Wherever a method is named below, the value is a machine-learned estimate of what it would give, not a calculation or measurement. Some random noise has been added.

Note on a defect pair in β-Si3N4 with the V_N defect next to La on the Si sublattice: defect binding energy (pair and separate parts all uncharged, positive means bound) with ML-predicted HSE06 is 5.5 eV.
In the ML-predicted r2SCAN description of one F atom in an interstitial position at the interface of Si(111) with an overlayer of YIn (relaxed from COD 1539397) (remark: an idealized interface), the interface segregation energy is about -3.2 eV.
We report the ML-predicted r2SCAN interfacial dopant segregation energy for one Sb atom in place of a host Si atom where Au meets Si(110) (remark: an idealized interface) as -0.7 eV.
For SiC (F-43m) with an interstitial Al atom sitting right next to W occupying one Si site, the neutral-state binding energy at the ML-predicted HSE06 level of theory is about 1.6 eV.
